All values below are estimates from a machine-learned model of what the named method would give, not calculations or measurements. Some random noise has been added.

For the pair binding energy (neutral charge states, negative if unbound) of SiGe, ordered as zinc blende (the real alloy is random) containing one La atom in place of a host Si atom and one W atom in an interstitial position as nearest neighbours, ML-HSE06 yields 1.9 eV.
Q: What is the ML-HSE06 binding energy (neutral pair relative to its separate neutral parts, positive if bound) for the 1NN complex of Ca on the Ge sublattice with Hf occupying one Si site in SiGe, ordered as zinc blende (the real alloy is random)? A: about 2.4 eV.
For reference, the ML-HSE06 binding energy of the added interstitial for Ru at an interstitial site held at the vacancy-dopant cluster S3V in silicon (remark: all defects neutral) is 1.1 eV.
ML-HSE06 predicts the overall cluster binding energy (all species neutral, positive when more stable than the fully separated parts) for a vacancy decorated with one Bi and two Be on adjacent substitutional sites in Ge (Fd-3m) to be 3.34 eV.
The ML-HSE06 result for the binding energy (neutral pair relative to its separate neutral parts, positive if bound) of one B atom in place of a host Si atom immediately neighbouring W on the Si sublattice in SiGe is about -0.2 eV.
Within ML-HSE06, the interstitial trapping energy (energy before capture minus energy after, neutral charge states throughout) for interstitial Sc trapped by a monovacancy with three B substituted in its first shell in silicon comes to 4.45 eV.
Estimated total cluster binding energy for the vacancy-dopant cluster Be2In2V in germanium (remark: all defects neutral) (ML-HSE06): about 3.6 eV.
